A fitted model's guesses for materials that may not exist (not first-principles results)

Formula, Symmetry, Method, Remark, Estimated band gap Eg [eV]
C3H10N2O2, Pna2_1, ML-HSE06, -, 6.47
Nb2SmCsSe2S5, C2, ML-HSE06, 4f levels left out, 1.99
Tl2Ni(SeO3)2, P-1, ML-HSE06, -, 3.60
Ti2ZnO4F2, C2, ML-HSE06, -, 4.52
Be3Li4O5, I4mm, ML-HSE06, -, 6.71
Ba4SbInO8, Cmmm, ML-HSE06, -, 4.18
RbIn3Pb2I4Br4, P-1, ML-HSE06, -, 2.45
CdSr3Rb4Te2O12, Cm, ML-HSE06, -, 3.65
Mo2Nb2O11, C2/m, ML-HSE06, -, 2.97
V2OF8, P-1, ML-HSE06, -, 4.47
HgIn4As4Te, P1, ML-G0W0 with spin-orbit coupling, -, 0.23
K2BeSiSe4, Fddd, ML-HSE06, -, 3.42
Al16In8AsN23, Pm, ML-HSEsol, -, 2.56
Cd4Cu3NiF16, P-1, ML-HSE06, -, 4.44
Al2Ba3O6, R3, ML-G0W0 with spin-orbit coupling, -, 5.79
K2Ga2As3, P21/c, ML-HSE06, -, 1.49